Surrogate-model predictions for possibly hypothetical materials.

Calculations on PdBi2 on Ge(001) with ML-DFT (r2SCAN) yield a specific interfacial energy of 0.6 J m-2.
Calculations on a NbZr gate on a-Al$_2$O$_3$, with 2 interfacial O atoms per nm² with ML-DFT (r2SCAN) (remark: a learned potential made the glass) yield a work of separation W$_{sep}$ without relaxation of 3.1 J m-2.